ML-r²SCAN gives GaRh6V (P4/mmm, no. 123) an unscreened plasma frequency of 4.8 eV.

ML-r²SCAN gives SnBi2Pt2RhY3 (Amm2, no. 38) an unscreened plasma frequency of 2.9 eV.

ML-r²SCAN predicts that Mn4MoTa3 (P4/mmm, no. 123) has an unscreened plasma frequency of 4.3 eV.

ML-r²SCAN predicts that Al4Pt3Co (Fmm2, no. 42) has an unscreened plasma frequency of 4.4 eV.

ML-r²SCAN+rVV10 predicts that Sc3SnSb3Se12S2 (P3m1) has an unscreened plasma frequency of 0.7 eV.

ML-r²SCAN gives LaSmGa2Si2Rh4 (C2/c, no. 15) an unscreened plasma frequency of 3.3 eV.

ML-r²SCAN predicts that Pt4In3Al4Mg9 (R3m, no. 160) has an unscreened plasma frequency of 4.0 eV.

ML-r²SCAN predicts that In5PtY2 (Cmcm, no. 63) has an unscreened plasma frequency of 3.4 eV.

ML-r²SCAN predicts that Ca15Mg2Al4Ag16 (Pnma) has an unscreened plasma frequency of 2.4 eV.

ML-r²SCAN gives Ag4Ca2Ba3 (C2/m, no. 12) an unscreened plasma frequency of 2.6 eV.

ML-r²SCAN+U+rVV10 gives CrAg2Br6 (P-1, no. 2) an unscreened plasma frequency of 1.0 eV.

ML-r²SCAN gives ScY (Pnma, no. 62) an unscreened plasma frequency of 2.0 eV.

ML-r²SCAN gives HfTaMn4 (P-6m2) an unscreened plasma frequency of 1.8 eV.

ML-r²SCAN predicts that Ga3Co2Th (P6/mmm, no. 191) has an unscreened plasma frequency of 2.6 eV.

ML-r²SCAN predicts that Co3Sc2Ge5 (Cmc2_1, no. 36) has an unscreened plasma frequency of 2.7 eV.

ML-r²SCAN+U predicts that Zn8Nb4Ti3S5O10 (Cmc2_1, no. 36) has an unscreened plasma frequency of 1.3 eV.